Estimates, from a fitted model

For each compound: ML-estimated highest optical phonon frequency [cm⁻¹]; ML-estimated room-temperature thermal conductivity [W/(m K)]; ML-estimated formation enthalpy [eV per atom]; ML-estimated bulk modulus K [GPa]
GeH$_{4}$Mg = 1800 2.81 -0.02 23.6
Br$_{3}$C = 920 1.53 0.00 8.5
C$_{6}$MnN$_{6}$NaRb$_{2}$ (P2$_{1}$/c, monoclinic) = 2100 1.57 -0.21 22.4
Sc3AsO7 = 920 4.48 -3.18 150
As$_{2}$Na$_{4}$Zn = 310 1.82 -0.51 24.4
FeO$_{6}$PtSr$_{3}$ = 640 2.26 -2.33 135
Cr$_{2}$O$_{12}$W$_{3}$ (R$\bar{3}$, rhombohedral) = 990 4.34 -2.22 74
H$_{2}$NaO$_{5}$PTe = 2300 1.26 -1.68 36.8